{"compound": "AlN(000-1) covered by RuSb", "method": "ML-r2SCAN meta-GGA", "interfacial energy γ [J/m^2]": 2.28}
{"compound": "MgAu on F-terminated diamond(110)", "method": "ML-r2SCAN meta-GGA", "interfacial energy γ [J/m^2]": -4.29}